Estimated by a model fitted to DFT

| Formula | Symmetry | Case | Functional | Result |
|---|---|---|---|---|
| zircon-type ZrSiO4 | - | Be_i defect and an empty Si lattice site on neighbouring sites | surrogate HSE06 | energy released by the reaction v_Si(-1) + Be_i(+2) → v_Si–Be_i(+1) 3.51 eV |
| alpha-GaN | - | first-neighbour pair formed by Ga at an interstitial site and Na at a site normally held by Ga | ML-HSE06 | binding energy evaluated at mid-gap 4.83 eV |
| wurtzite ZnO | - | substitutional hafnium on the zinc sublattice next to a sulfur atom occupying an oxygen site | surrogate HSE06 | fixed-charge binding energy (q = +2) -0.25 eV |
| 4H-SiC | - | nearest-neighbour configuration of F substituting for C and the I-on-C substitution | estimated HSE06 | association energy for F_C(0) + I_C(-1) → F_C–I_C(-1) 2.06 eV |
| HfZrO4 | Pc | nearest-neighbour configuration of Ca on the Zr sublattice and one W atom in place of a host Hf atom, an ordered alloy | ML-predicted HSE06 | fixed-charge binding energy (q = +2) 0.37 eV |
| hexagonal La2O3 | - | Ge on La's site next to interstitial Cl | ML-estimated HSE06 | binding energy of the complex formed via Ge_La(+1) + Cl_i(+3) → Ge_La–Cl_i(+4) 0.55 eV |
| 2H-MoS2 | - | Cl atom at an interstitial site beside N replacing a S atom | ML-predicted HSE06 | binding energy (positive if they attract) (between neutral defects) 2.09 eV |
| zinc-blende SiGe | - | one B atom in place of a host Ge atom directly beside N at a site normally held by Ge, an ordered alloy | ML-HSE06 | binding energy in the neutral charge state 0.57 eV |